Output of a DFT surrogate (not simulated directly).

compound & method & conduction offset (film less substrate) [eV] \\
\hline
P6/mmm Li3N(10-10) on Pnma YAlO3(110) & ML-r2SCAN+rVV10 with HSE06 band edges & -2.10 \\